These calculated values have been blurred a little, so none is exact.

For the VBO (TiO2 relative to LiCoO2) for TiO2(100) [P42/mnm]/LiCoO2(0001), the approximate r²SCAN+rVV10 with HSE06 band edges value is about -1.36 eV.
With the approximate r²SCAN+rVV10 functional, the unrelaxed work of separation W_sep for BiOCl monolayer supported on Pt(111) works out to about 0.6 J m-2.
Estimated binding energy Eb (neutral pair from neutral constituents, isolated defects minus complex) for Sn on In's site next to Zn on Ga's site in InGaZnO4 (P2/m, an ordered alloy) (approximate DFT-HSE06): 2.72 eV.
Within approximate DFT-HSE06, the Em along [0 0 1] for As migration by the interstitial mechanism in ZrSiO4 (I41/amd, zircon-type, charge +3) comes to 1.4 eV.
In the case of a Cd-site vacancy neighboring a Te-site vacancy in zinc blende CdTe (F-43m), the binding energy Eb ((V_{Cd}–V_{Te})^{0} from V_{Cd}^{2-} + V_{Te}^{2+}, isolated defects minus complex) from approximate DFT-HSE06 is about 1.31 eV.
Approximate DFT-HSE06 puts the segregation energy E_seg from the GaAs interior for Ge in place of Al or Ga at the interface of Al0.5Ga0.5As on GaAs(001) (1.56×10¹⁴ per cm²) at about -0.04 eV.
We report the approximate DFT-r2SCAN E_mig for 3D diffusion for interstitial Pt diffusion in zinc blende CdTe (q = 0) as 0.39 eV.
Approximate DFT-r2SCAN puts the unrelaxed work of separation for Ti/a-HfO2 (remark: a learned potential made the glass) at 3.5 J m-2.
The approximate DFT-r2SCAN number for the diffusional activation energy of vacancy-mediated Mg diffusion on the Cu sublattice in fcc Cu is about 2.08 eV.
Our approximate HSE06 with spin–orbit coupling estimate of the change in electron Schottky barrier height for Sb-doped a-Ti0.50Si0.50/Si contact sample 23 (dopant on Si site 4, layer 2, coordination: 2 Ti + 3 Si) is -0.32 eV.
With exchange and correlation described by approximate r²SCAN+rVV10 with HSE06 band edges, the VBO (CeO2 relative to Rb2S3) for CeO2(111)/Rb2S3(110) is -2.0 eV.
The approximate DFT-HSE06 data give the E_mig for 3D diffusion for vacancy-mediated Sn diffusion on the Sc sublattice in bixbyite Sc2O3 (q = -2) as 2.8 eV.
